Estimates, from a fitted model

# ML-estimated lattice constant a [angstroms]; ML-estimated Debye temperature Θ_D [kelvin]
Gd0.65La1.35Ni7 [P63/mmc] is 5.349, 312
SrMnAsF [P4/nmm] is 4.148, 296
trigonal Rb2Li4PO6 [P-3m1] is 8.35, 410
CaTlSn [P-62m] is 5.959, 172
tetragonal Ca0.6Mg0.4F2 [P42/mnm] is 4.976, 499
rhombohedral SnAsSe3 [R-3] is 6.286, 182
tetragonal Ge3Ir2 [P-4c2] is 6.96, 275
hexagonal Ba3Eu0.15Fe0.85Ir2O8.5 [P63/mmc] is 5.650, 305
Zn3CdN [Pm-3m] is 4.253, 282
hexagonal K9Nd2Cd3P7 [P-6] is 9.04, 235
rhombohedral SmFe2O4 [R-3m] is 4.757, 425
ErBCl3 [Pm-3m] is 8.75, 215
hexagonal CaK6O4 [P63mc] is 7.66, 318
Nb2SB0.9C0.1 [P63/mmc] is 3.370, 513
rhombohedral Sr2MgNiO6 [R-3] is 5.936, 474
rhombohedral Pb0.01Bi0.49Sb1.45Se0.05Te3 [R-3m] is 4.309, 165
hexagonal GaHg2 [P-62c] is 7.96, 113
cubic Ni0.38Ga0.62 [Fm-3m] is 4.629, 389
cubic GdSi12 [Fm-3m] is 8.67, 485
cubic Co3Ge [Fm-3m] is 4.658, 394
hexagonal Pd1.64Mn0.36Si [P-62m] is 7.51, 290
LaSi2Mo2C [P4/mmm] is 4.212, 429
tetragonal Cu6TaInS8 [P-4m2] is 6.40, 258
rhombohedral Cs2Sn2Se9 [R3] is 9.50, 142
tetragonal B4Mo [P4/mbm] is 3.892, 939
rhombohedral Ti2Br17 [R-3m] is 10.28, 115
cubic Co2Ti0.91V0.09Sn [Fm-3m] is 6.219, 390
trigonal Mn3Ge2Te6 [P-31c] is 6.75, 156
cubic Si2F5 [Im-3m] is 9.30, 248
hexagonal Ti3Fe16Ge5Sb12 [P-62m] is 6.52, 332
tetragonal LiCdSb [P4/nmm] is 6.050, 240
tetragonal CaPd2Sb2 [I4/mmm] is 4.519, 205